ML-r²SCAN predicts that Fe4Nb3W in P4/mmm, tetragonal has a maximum plasma frequency of 4.7 eV.
ML-r2SCAN+rVV10 predicts that Ag2HgGeS4 in Pmn21 has an estimated direct band gap of 0.7 eV.
ML-r²SCAN predicts that In3Te2 in P-3m1, trigonal has a density of states at the Fermi energy of 0.31 per eV per atom.
ML-r2SCAN+rVV10 predicts that BaCaSeTe in R3m, rhombohedral has a longitudinal wave velocity of 3.9 km/s.